Surrogate-model predictions for known or invented materials.

Cs₆CaV₂O₈Te (P3̄m1, trigonal), N at the O position | an ML model of the study of a defect (r2SCAN, against HSE06's band edges, with one trapped carrier's self-interaction removed) (remark: further charges may be stable) | formation energy of the defect with the Fermi level at mid-gap, under growth conditions that favour it 1.1 eV
Cs2GeF6 (P-3m1), S on F's site, in the growth that favours it most | ML-r2SCAN with HSE06 band edges (remark: further charges may be stable) | defect formation energy E^f for a mid-gap Fermi level 2.3 eV
ZnSc₂Ga₂O₇ (P3m1, trigonal), native O interstitial | an ML model of the study of a defect (r2SCAN, against HSE06's band edges) (remark: further charges may be stable) | formation energy of the defect with the Fermi level at mid-gap, under growth conditions that favour it 2.5 eV
HfNBr (P4/nmm, tetragonal), vacant Br site, in the growth that favours it most | ML-r2SCAN+rVV10 with HSE06 band edges (remark: further charges may be stable) | defect formation energy E^f for a mid-gap Fermi level 0.5 eV
PrTaO₄ (I4₁/amd, tetragonal), antisite O on the Ta sublattice, in the growth that favours it most | ML-r2SCAN with HSE06 band edges (remark: further charges may be stable) | defect formation energy E^f for a mid-gap Fermi level 5.4 eV
Ge₃Si₁₃ (P1, triclinic), In at the Ge position | an ML model of the study of a defect (r2SCAN, against HSE06's band edges) (remark: further charges may be stable) | formation energy of the defect with the Fermi level at mid-gap, under growth conditions that favour it 1.1 eV
Sb2S3 (P-1), Cl on S's site, in the growth that favours it most | ML-r2SCAN+rVV10 with HSE06 band edges (remark: further charges may be stable) | defect formation energy E^f for a mid-gap Fermi level 0.7 eV
BeZnSi₂N₄ (I4̄, tetragonal), vacant Si site, in the growth that favours it most | ML-r2SCAN with HSE06 band edges (remark: further charges may be stable) | defect formation energy E^f for a mid-gap Fermi level 7.7 eV
BaSnO3 (Pm-3m), Cl on O's site, in the growth that favours it most | ML-r2SCAN with HSE06 band edges (remark: further charges may be stable) | defect formation energy E^f for a mid-gap Fermi level 1.7 eV
InSiSe₃ (P3̄1m, trigonal), P at the Se position, in the growth that favours it most | ML-r2SCAN+rVV10 with HSE06 band edges (remark: further charges may be stable) | defect formation energy E^f for a mid-gap Fermi level 1.2 eV
ZnGeAsP (I2₁2₁2₁, orthorhombic), antisite As on the P sublattice, in the growth that favours it most | ML-r2SCAN with HSE06 band edges (remark: further charges may be stable) | defect formation energy E^f for a mid-gap Fermi level 0.0 eV
CuAl3As2Se2 (P-4m2), F on Se's site, in the growth that favours it most | ML-r2SCAN with HSE06 band edges (remark: further charges may be stable) | defect formation energy E^f for a mid-gap Fermi level 2.4 eV
arsenopyrite (FeAsS), F at the S position, in the growth that favours it most | ML-r2SCAN with HSE06 band edges (remark: further charges may be stable) | defect formation energy E^f for a mid-gap Fermi level 2.4 eV
In₂AsP (R3m, rhombohedral), Mg at the In position, in the growth that favours it most | ML-r2SCAN+rVV10 with HSE06 band edges (remark: further charges may be stable) | defect formation energy E^f for a mid-gap Fermi level 0.6 eV
Bi₁₀W₃O₂₄ (C2, monoclinic), vacant Bi site, in the growth that favours it most | ML-r2SCAN with HSE06 band edges (remark: further charges may be stable) | defect formation energy E^f for a mid-gap Fermi level 1.6 eV
Sr₆Y₂Al₄O₁₅ (C2, monoclinic), N at the O position, in the growth that favours it most | ML-r2SCAN with HSE06 band edges (remark: further charges may be stable) | defect formation energy E^f for a mid-gap Fermi level 1.6 eV